At the ML-r2SCAN+rVV10 with HSE06 band edges level, Ir(001) on SrHfO3(001) (orthorhombic perovskite structure) shows an electron barrier of 2.54 eV.
At the ML-HSE06 level, a triclinic TlAlSi3O8(100) slab in P-1, #2 (from the bulk band edges) shows an ionization energy of 8.20 eV.
At the ML-r2SCAN with HSE06 band edges level, the interface between Hf2Ga3 and CdSe(000-1) (remark: this method failed a lab check) shows an electron barrier of 0.17 eV.
At the ML-r2SCAN level, orthorhombic NaLi2AgTeS in Cmme, #67 shows a shear modulus of 17.4 GPa.
At the ML-r2SCAN, quasi-harmonic to first order level, hexagonal Sm3GdY4C6 in P63mc, #186 shows a mean linear thermal expansion at 300 K by r2SCAN of 8.1 10⁻⁶/K.
According to ML-r2SCAN+rVV10, Rb2S2 in P-62m has a shear modulus of 8.4 GPa.
According to ML-r2SCAN, niobium in aluminum at 450 K has a free energy of segregation to grain boundaries of -0.39 eV.
At the ML-r2SCAN+U level, Fe and Ac on each other's sites in Ac2FeInO6 in C2/m (charge: 0) shows an energy to exchange two nearby atoms of 3.67 eV.
According to ML-r2SCAN, triclinic K2Te3O7 in P-1, #2 (remark: without LO-TO splitting) has a highest zone-center phonon of 795 cm⁻¹.
According to ML-r2SCAN+rVV10, a-H8La40N52 (2.165 g/cc) (remark: a learned potential made the glass) has a Young's modulus of 73 GPa.
According to ML-r2SCAN+rVV10, amorphous Ti41Zn41Te18 oxide (remark: a learned potential made the glass) has a density of 4.88 g/cm³.
According to ML-r2SCAN, the (112) surface of SrCu7O12 in Pnma has a work function of 6.00 eV.